A fitted model's guesses for materials that may not exist:

At the ML-r²SCAN level, orthorhombic AlZnCdBiSe2N2 (space group No. 19) (temp. 300 K) shows a lattice thermal conductivity at a grain size of 100 nm of 1.5 W/(m·K).
At the ML-r²SCAN level, Hg2Mg3AgSn4 (space group P-4m2) shows a L* of 86.
According to ML-r²SCAN, a (101)-oriented surface of monoclinic RuAsP3 (space group No. 7) has an estimated energy gap at the surface of 0.2 eV.
According to ML-r²SCAN, orthorhombic Sr3Al4Zn5Ni10Sn (space group No. 63) has a phonon free energy at 1000 K of -379 meV/atom.
According to ML-r2SCAN+rVV10 shifted to the HSE06 gap, rhombohedral Ba2NBr (space group No. 166) has an ideal solar cell efficiency for a 0.5 μm thick absorber with direct absorption only of 14 %.
According to ML-r²SCAN, tetragonal LiBaSF (space group No. 129) has a m* of holes parallel to the (001) plane of 1.1 mₑ.
At the ML-r²SCAN level, Fe5B2Si (space group I4/mcm) shows a maximum plasma frequency of 3.9 eV.
At the ML-r²SCAN level, tetragonal Mn2Pd9Ru (space group No. 123) shows a 11 component of the elastic stiffness tensor in Voigt notation of 228 GPa.